A fitted model's guesses for materials that may not exist (not calculations):

When amorphous Si34.7Al3O39.3N23.1 is calculated with ML-r2SCAN+rVV10 (remark: a learned potential made the glass), the E-modulus is 137 GPa.
We ran ML-r2SCAN+rVV10 on amorphous Ta21.9Ba5.2Nb3.7O69.2 (remark: a learned potential made the glass) and found that its E-modulus is 75 GPa.
We ran ML-r2SCAN+rVV10 on amorphous La17.4Si14.1Zr4.7O63.8 (remark: a learned potential made the glass) and found that its E-modulus is 83 GPa.
When amorphous Ti66Hf17Si17 is calculated with ML-DFT-r2SCAN (remark: a learned potential made the glass; the modulus is about 15% above a fully relaxed glass's), the E-modulus is 117 GPa.
We ran ML-r2SCAN+rVV10 on amorphous Hf86B14 oxide (remark: a learned potential made the glass) and found that its E-modulus is 142 GPa.
When amorphous Te13.3Al13P7.9O65.8 is calculated with ML-r2SCAN+rVV10 (remark: a learned potential made the glass), the E-modulus is 60 GPa.
When amorphous Ge26Sb2S55Te17 is calculated with ML-r2SCAN+rVV10 (remark: a learned potential made the glass), the E-modulus is 15.8 GPa.
When amorphous Ge48Se12Si40 is calculated with ML-r2SCAN+rVV10 (remark: a learned potential made the glass), the E-modulus is 85 GPa.
We ran ML-r2SCAN+rVV10 on amorphous InGeTe (atomic ratio In:Ge:Te = 4:33:63) (remark: a learned potential made the glass) and found that its E-modulus is 23.9 GPa.
We ran ML-r2SCAN+rVV10 on amorphous Hf26.7Lu8O65.3 (remark: a learned potential made the glass) and found that its E-modulus is 143 GPa.
When amorphous Mg22Si18.7O59.3 is calculated with ML-r2SCAN+rVV10 (remark: a learned potential made the glass), the E-modulus is 100 GPa.
When amorphous Al12.1Hf9.5Ga8.1Ge7O63.3 is calculated with ML-r2SCAN+rVV10 (remark: a learned potential made the glass), the E-modulus is 125 GPa.
When amorphous Sn19Sb12Al7Se62 is calculated with ML-r2SCAN+rVV10 (remark: a learned potential made the glass), the E-modulus is 22.6 GPa.
When amorphous BN (atomic ratio B:N = 82:18) is calculated with ML-DFT-r2SCAN (remark: a learned potential made the glass; the modulus is about 15% above a fully relaxed glass's), the E-modulus is 228 GPa.
When amorphous Hf19.61Si9.15Nb2.94Ta0.98O67.32 is calculated with ML-r2SCAN+rVV10 (remark: a learned potential made the glass), the E-modulus is 108 GPa.
When amorphous W60Mg40 is calculated with ML-DFT-r2SCAN (remark: a learned potential made the glass; the modulus is about 15% above a fully relaxed glass's), the E-modulus is 111 GPa.
We ran ML-DFT-r2SCAN on amorphous TiCuNi (atomic ratio Ti:Cu:Ni = 39:33:28) (remark: a learned potential made the glass; the modulus is about 15% above a fully relaxed glass's) and found that its E-modulus is 108 GPa.
We ran ML-r2SCAN+rVV10 on amorphous GaGeTeSe (atomic ratio Ga:Ge:Te:Se = 7:42:36:15) (remark: a learned potential made the glass) and found that its E-modulus is 30.1 GPa.
We ran ML-r2SCAN+rVV10 on amorphous Hf15.7Zr10.9La5.1Si2.4O65.8 (remark: a learned potential made the glass) and found that its E-modulus is 125 GPa.
When amorphous SiTe (atomic ratio Si:Te = 42:58) is calculated with ML-DFT-r2SCAN (remark: a learned potential made the glass; the modulus is about 15% above a fully relaxed glass's), the E-modulus is 21.3 GPa.
We ran ML-r2SCAN+rVV10 on amorphous Si20P8.2Bi4.6O67.3 (remark: a learned potential made the glass) and found that its E-modulus is 56 GPa.
We ran ML-r2SCAN+rVV10 on amorphous Ge18Si9B7.6O65.4 (remark: a learned potential made the glass) and found that its E-modulus is 44.3 GPa.
When amorphous Nb15.1Ti6.2Zr4.4W3.8O70.5 is calculated with ML-r2SCAN+rVV10 (remark: a learned potential made the glass), the E-modulus is 74 GPa.
We ran ML-r2SCAN+rVV10 on amorphous Hf20.7Zr9Si3.7O66.7 (remark: a learned potential made the glass) and found that its E-modulus is 137 GPa.
When amorphous InGeTe (atomic ratio In:Ge:Te = 45:18:37) is calculated with ML-r2SCAN+rVV10 (remark: a learned potential made the glass), the E-modulus is 35.0 GPa.
We ran ML-r2SCAN+rVV10 on amorphous BSeS (atomic ratio B:Se:S = 6:65:29) (remark: a learned potential made the glass) and found that its E-modulus is 11.3 GPa.
We ran ML-r2SCAN+rVV10 on amorphous In16.5Ge9.6W5.2Sn3.1O65.6 (remark: a learned potential made the glass) and found that its E-modulus is 85 GPa.
When amorphous Y29.4Mg13.2O57.4 is calculated with ML-r2SCAN+rVV10 (remark: a learned potential made the glass), the E-modulus is 113 GPa.
We ran ML-DFT-r2SCAN on amorphous Mo52Zr18B30 (remark: a learned potential made the glass; the modulus is about 15% above a fully relaxed glass's) and found that its E-modulus is 190 GPa.
When amorphous HfBaH (atomic ratio Hf:Ba:H = 43:21:36, mass density 2.251 g cm⁻³) is calculated with ML-r2SCAN+rVV10 (remark: a learned potential made the glass), the E-modulus is 55 GPa.
When amorphous Si17.7Ta13.4O68.9 is calculated with ML-r2SCAN+rVV10 (remark: a learned potential made the glass), the E-modulus is 72 GPa.
We ran ML-r2SCAN+rVV10 on amorphous Lu36.7Zr2.8O60.6 (remark: a learned potential made the glass) and found that its E-modulus is 122 GPa.